# Properties predicted by machine learning (not simulated directly)

Calculations on NaBeF3 (C2/c) with ML-r2SCAN shifted to the HSE06 gap yield a long-wavelength refractive index of 1.370.
Calculations on GaVO4 (Pnc2) with ML-r2SCAN shifted to the HSE06 gap yield a long-wavelength refractive index of 2.38.
Calculations on triclinic SnSb2Se5 (P1) with ML-r2SCAN+rVV10 shifted to the HSE06 gap yield a long-wavelength refractive index of 2.91.
Calculations on monoclinic Pt3Ca2O8 (C2/m) with ML-r2SCAN shifted to the HSE06 gap yield a long-wavelength refractive index of 2.24.